# Values estimated by a neural network for materials that may not exist (not calculations)

[ML-r2SCAN] amorphous Bi50Al50 oxide (remark: a learned potential made the glass): static dielectric constant = 17
[ML-r2SCAN] NbAsP3O12 (space group Pmn21): static dielectric constant = 9
[ML-r²SCAN+rVV10] orthorhombic LaScO3(100) covered by fcc Al(100) (remark: this method failed a lab check): work of separation = 1.4 J/m²
[an ML model of a learned potential] melt-quenched amorphous 61.3Al2O3·38.7SiO2: density = 2.8 g/cm³